Task: estimate the ML-DFT-r2SCAN result for a DyAg4Cd(111) slab (F-43m).
Answer: r2SCAN-calculated oxygen adsorption energy ΔE_O -1.5 eV

Q: What does ML-r2SCAN+rVV10 give for the ZrO2(101) (tetragonal zirconia structure)–Cd(0001) interface (remark: this method failed a lab check)?
A: The interface separation energy is 0.5 J/m².

Task: estimate the ML-r2SCAN+rVV10 with HSE06 band edges result for P6/mmm ScB2(10-11) on Fd-3m MgAl2O4(110) (remark: this method failed a lab check).
Answer: φBn 2.8 eV

Q: What does ML-DFT-r2SCAN give for a Ca8Ge9Ir3Rh4(114) slab (I4mm)?
A: The work function Φ is 3.6 eV.

Q: What does ML-r2SCAN with hybrid band edges give for amorphous Si0.8Al0.2O1.38N0.35 on monolayer MoS2 (remark: a learned potential made the glass; this method failed a lab check)?
A: The conduction-band edge of Si0.8Al0.2O1.38N0.35 above that of MoS2 is 2.7 eV.

Q: What does ML-DFT-r2SCAN give for a Li3Al2N3(0001) slab (R-3m)?
A: The ionisation energy is 2.9 eV.

Task: estimate the ML-DFT-PBEsol result for Sc7Ti4C12 (P-1).
Answer: estimated Eg 0.0 eV

Task: estimate the ML-r2SCAN+U result for SrFe3Si2WO12 (C2221) (remark: without LO-TO splitting).
Answer: ω_max(Γ) 1025 1/cm